# Properties predicted by machine learning for possibly hypothetical materials (not simulated directly)

According to ML-r²SCAN, RhIr5Ga6 (space group Cmmm) has a formation enthalpy of -0.5 eV atom⁻¹. At the ML-r²SCAN+rVV10 level, LiBBr4 (space group Cmcm, No. 63) shows a formation enthalpy of -0.9 eV atom⁻¹. According to ML-r²SCAN, Sr2V2ZnBi2O11 (space group I-4, No. 82) has a formation enthalpy of -2.4 eV atom⁻¹. At the ML-r²SCAN level, ScZr11N16 (space group P21/c, No. 14) shows a formation enthalpy of -1.8 eV atom⁻¹.